Source of all values: a machine-learned model estimating the named method's output, not calculations or measurements. Some random noise has been added.

For the pairwise binding energy for the nearest-neighbour configuration of a single N interstitial and the Cl_i defect in bulk 2H-WSe2 (remark: all defects neutral), the estimated HSE06 value is 0.2 eV.
With estimated HSE06, the binding energy for one Si atom in place of a host O atom next to In substituting for Cu in cuprite Cu2O (remark: all defects neutral) is 1.36 eV.
[estimated HSE06] The binding energy (separated minus paired, all defects neutral) for Na at an interstitial site directly beside N at an interstitial site in GaN is about 2.5 eV.
The pair binding energy (neutral charge states, negative if unbound) that estimated HSE06 assigns to the first-neighbour pair formed by H on the N sublattice and interstitial O in wurtzite GaN is 3.7 eV.
Based on estimated HSE06, the pairwise binding energy for substitutional Hf on the Zn site and Be occupying one Zn site on neighbouring sites in ZnTe (remark: all defects neutral) is estimated at about 0.6 eV.
The binding energy (energy released when two neutral defects form a neutral pair) obtained with estimated HSE06 for the Sc_i defect with the Hf interstitial as its nearest neighbour in bulk hexagonal BN is about 1.96 eV.
Here the complex binding energy (sum of the two neutral formation energies minus that of the neutral pair) for the 1NN complex of the F interstitial with the Sc_i defect in θ-Al2O3 is given by estimated HSE06 as 5.9 eV.
